ML estimates (not simulated directly):

CoPd3Cu4 [Im-3m] | ML-r²SCAN | elastic stiffness constant C12 151 GPa